Approximate values: calculated results with some random noise added.

What does approximate HSE06 give for the pair binding energy for Fermi level at the host's own trapped electron's level (energy released on pairing) of the F–vacancy complex (FO–VSi) in zircon-type ZrSiO4 (remark: F_O–v_Si can rearrange into a lower defect; the host may rearrange around F_O(-1); v_Si can rearrange into a lower defect)? 1.6 eV.
For a system consisting of the Al–N complex (AlY–NO) in cubic yttrium oxide, the approximate r2SCAN pair binding energy for (Al_Y-N_O)⁰ formed from Al_Y⁰ + N_O⁰ (energy released on pairing) is 0.4 eV.
Result for P on Si's site next to vanadium (V, which isn't a vacancy) on Si's site in 4H-SiC (P63mc), approximate HSE06 level, pair binding energy for (P_Si-vanadium_Si)⁺¹ formed from P_Si⁺¹ + vanadium_Si⁰ (energy released on pairing): -0.26 eV.
For the pair binding energy for (Ge_Y-N_O)⁺¹ formed from Ge_Y⁺¹ + N_O⁰ (energy released on pairing) for the Ge–N complex (GeY–NO) in cubic yttrium oxide, the approximate HSE06 value is about 1.06 eV.
System: the Sc–Sc complex (ScHf–ScHf) in monoclinic hafnium oxide; functional: approximate PBE0; pair binding energy for (Sc_Hf-Sc_Hf)⁻² formed from Sc_Hf⁻¹ + Sc_Hf⁻¹ (energy released on pairing): about -0.11 eV.
We report the approximate HSE06 pair binding energy for EF at the VBM (energy released on pairing) for the Mg–Si complex (MgSi–SiN) in β-silicon nitride as 9.2 eV.
Going by approximate HSE06, the pair binding energy for (Ga_Hf-N_O)⁺¹ formed from Ga_Hf⁻¹ + N_O⁺² (energy released on pairing) for Ga on Hf's site next to N on O's site in HfZrO4 (Pc, an ordered alloy) should be 0.91 eV.
The table lists the approximate HSE06 pair binding energy for EF at the VBM (energy released on pairing) for the La–La complex (LaZr–LaZr) in zirconium silicate (I41/amd) as about -0.10 eV.
For the Si–vacancy complex (SiGa–VGa) in IGZO (P2/m, ordered alloy) (remark: the host may rearrange around Si_Ga–v_Ga(+1); Si_Ga–v_Ga can rearrange into a lower defect; the host may rearrange around v_Ga(0); v_Ga can rearrange into a lower defect), the pair binding energy for (Si_Ga-Va_Ga)⁺¹ formed from Si_Ga⁺¹ + Va_Ga⁰ (energy released on pairing) expected from approximate HSE06 is about 0.71 eV.
In the approximate HSE06 description of Hf on La's site next to Si on La's site in hexagonal La2O3 (P-3m1) (remark: Hf_La–Si_La(-2) has rearranged away from the named sites; the host may rearrange around Hf_La–Si_La(-2)), the pair binding energy for (Hf_La-Si_La)⁻² formed from Hf_La⁻¹ + Si_La⁻¹ (energy released on pairing) is 0.98 eV.
The predicted pair binding energy for (Mg_Ti-Mg_Ti)⁻⁴ formed from Mg_Ti⁻² + Mg_Ti⁻² (energy released on pairing) for Mg on Ti's site next to Mg on Ti's site in tetragonal SrTiO3 (I4/mcm) (remark: sensitive to the host's soft mode; the perfect host can distort, which the reference lacks), using approximate r2SCAN, is -0.37 eV.
Density functional theory with approximate HSE06 puts the pair binding energy for EF at midgap (energy released on pairing) for Ca on La's site next to F on O's site in rhombohedral LaAlO3 (R-3c) at about 0.66 eV.
